Approximate values from a learned model.

We ran ML-r2SCAN+U+rVV10 on rhombohedral BiFe<sub>2</sub>CrO<sub>6</sub> (R3) and found that its hole effective mass is 2.82 mₑ.

We ran ML-r2SCAN+rVV10 on amorphous SrO-Ta<sub>2</sub>O<sub>5</sub>-ZrO<sub>2</sub> (14.9 mol% Ta<sub>2</sub>O<sub>5</sub> and 13.8 mol% ZrO<sub>2</sub>, balance SrO) (remark: a learned potential made the glass) and found that its energy of formation is -3.28 eV/atom.